Machine-learning estimates, not calculations

At the ML-predicted HSE06 level, Be in place of one Ge atom paired with a F_O substitution in rutile GeO2 (remark: shallow levels aren't counted) shows a ε(0/-1) above the valence band maximum of 0.92 eV. At the ML-HSE06 level, a nearest-neighbor pair of a Nb atom occupying a Hf site and Lu on the Hf site in polar orthorhombic HfO2 [Pca21] shows a defect-pair binding energy for Lu_Hf(-1) + Nb_Hf(-4) → Lu_Hf–Nb_Hf(-5) of -0.42 eV. According to ML-estimated HSE06, Al on Y's site next to S on O's site in C-type Y2O3 has a binding energy of the pair in charge state +2 of 1.65 eV. At the estimated HSE06 level, the 1NN complex of Si substituting for O with one Ti atom in place of a host In atom in bixbyite In2O3 [Ia-3] shows a pair binding energy (Si_O(+6) + Ti_In(+1) → Si_O–Ti_In(+7)) of -0.86 eV.